Task: estimate the ML-DFT-HSE06 result for VCdSe4 [P2/m, no. 10].
Answer: estimated bandgap 0.0 eV

Task: estimate the ML-DFT-HSE06 result for TlLa4Se3 [Cmmm, no. 65].
Answer: estimated bandgap 0.0 eV

Q: What does ML-DFT-HSE06 give for PdAu4Ag [Amm2, no. 38]?
A: The estimated bandgap is 0.0 eV.

Task: estimate the ML-DFT-HSE06 result for La2GeTe7 [Cmm2, no. 35].
Answer: estimated bandgap 0.0 eV

Q: What does ML-DFT-HSE06 give for Ni2WO6 [C2/c]?
A: The estimated bandgap is 2.2 eV.

Q: What does ML-HSE06+D3 give for SnIn6Mg5Se9S6 [P31m, no. 157]?
A: The estimated bandgap is 0.5 eV.

Task: estimate the ML-DFT-HSE06 result for MnH2C6O4S [C2/c, no. 15].
Answer: estimated bandgap 3.6 eV

Q: What does ML-DFT-HSE06 give for Tl3AsSe3 [P213]?
A: The estimated bandgap is 1.5 eV.

Task: estimate the ML-DFT-HSE06 result for Ga2HfTeO8 [Cmmm, no. 65].
Answer: estimated bandgap 3.4 eV

Task: estimate the ML-DFT-HSE06 result for Ba2PtN4O8Br2 [P2_1/c, no. 14].
Answer: estimated bandgap 3.3 eV

Task: estimate the ML-DFT-HSE06 result for Ta2TeS3 [P3m1, no. 156].
Answer: estimated bandgap 0.0 eV

Task: estimate the ML-DD-RSH-CAM with spin-orbit coupling result for IrBaRa2O6 [P-1, no. 2].
Answer: estimated bandgap 2.7 eV

Task: estimate the ML-HSE06+D3 result for Sn2AlAgP4 [I-42m, no. 121].
Answer: estimated bandgap 1.1 eV

Task: estimate the ML-DFT-HSE06 result for MgPd3Co2 [P4/mmm, no. 123].
Answer: estimated bandgap 0.0 eV

Task: estimate the ML-DFT-HSE06 result for FrBiCl6 [C2/m].
Answer: estimated bandgap 2.6 eV

Q: What does ML-DD-r²SCANH with spin-orbit coupling give for In7Sc3Sr6Se6S15 [Iba2, no. 45]?
A: The estimated bandgap is 2.7 eV.